Neural-network predictions for real and hypothetical materials (not first-principles results).

- CaGe2As2 in P42mc, tetragonal: ML-r2SCAN+rVV10 shifted to the HSE06 gap E_onset (direct absorption, α = 1/μm) 1.40 eV
- AsTeCl in P3m1, trigonal: ML-r2SCAN+rVV10 density of states effective mass for electrons 0.48 m₀
- indium rubidium plutonium chloride In2RbPuCl6 in P21/c, monoclinic: ML-r2SCAN+U magnetisation μ0M 0.172 T
- europium cobalt germanide EuCoGe3 in I4mm, tetragonal: ML-DFT (r2SCAN) transverse elastic wave velocity vt 2.58 km/s
- Mn6Cu5Ge4Te3Ir6 in Immm, orthorhombic: ML-DFT (r2SCAN) Im ε_inter at ħω = 3 eV 14.6
- Ho2Hf3Ge3Te3S9 in R-3, rhombohedral: ML-r2SCAN+D4 density 5.71 g/cc
- brownmillerite (Ca2FeAlO5): ML-r2SCAN+U formation energy with SOC -2.88 eV per atom
- strontium ruthenium nickel phosphide Sr2Ru2NiP2 in C2/m, monoclinic: ML-DFT (r2SCAN) interband ε2 averaged over 800–2500 nm 22.0
- CsAlGeO4 in Imm2, orthorhombic: ML-DFT (r2SCAN) E-modulus 74 GPa
- barium platinum silicide BaPt5Si2 in P3m1, trigonal: ML-DFT (r2SCAN) interband ε2 averaged over 800–2500 nm 30.5
- BaSc2MnS5 in Pnma: ML-r2SCAN and PBEsol+U ionic permittivity 10.8
- intermetallic Ti2Ta2Mo3 in C2/m, monoclinic: ML-DFT (r2SCAN) C44 66.8 GPa
- C16H12FBrO2Te in P-1, triclinic: ML-r2SCAN+rVV10 shifted to the HSE06 gap Abbe's number 13.4
- BaPd2Al2 in I4/mmm: ML-DFT (r2SCAN) Im ε_inter at ħω = 0.75 eV 41.1
- zirconium cobalt rhenium germanide Zr7CoRe7Ge11 in P-4m2, tetragonal: ML-DFT (r2SCAN) ωp,min 1.34 eV
- copper lead lanthanum antimonide Cu27Pb2La24Sb4 in C2/m, monoclinic: ML-DFT (r2SCAN) atomic volume 24.1 A^3/atom
- lithium iridium telluride Li6Ir7Te14 in P-3m1, trigonal: ML-DFT (r2SCAN) Im ε_inter at ħω = 2 eV 11.6
- calcium palladium tin oxide Ca3PdSn3O2 in P-62m, hexagonal: ML-r2SCAN+rVV10 700–1350 nm absorption cross section per volume of a sphere in water in the small-particle limit 7.85 μm²/μm³
- film of Lu5Si3 on Si(110), with interfacial F: ML-r2SCAN with HSE06 band edges (remark: this method failed a lab check) hole barrier height 0.81 eV
- HfTl4I2Br8 in I-42d, tetragonal: ML-r2SCAN+rVV10 in-plane electron effective mass m*ab 2.85 m₀
- silver gold scandium oxide AgAu3Sc4O8 in P2/m, monoclinic, (101) surface: ML-DFT (r2SCAN) ESS − EV (filled surface states) 0.261 eV
- K2NbAl3As2O11 in P-1, triclinic, temperature: 300 K: ML-DFT (r2SCAN) lattice thermal conductivity along [001] 1.31 W m⁻¹ K⁻¹
- magnesium zinc tin fluoride Mg2ZnSnF8 in P2/m, monoclinic: ML-r2SCAN + spin-orbit coupling spin-splitting strength α in the conduction band 0.0000 eV Å
- intermetallic LaZnGa in P63/mmc, hexagonal: ML-DFT (r2SCAN) Im ε_inter at ħω = 5 eV 9.4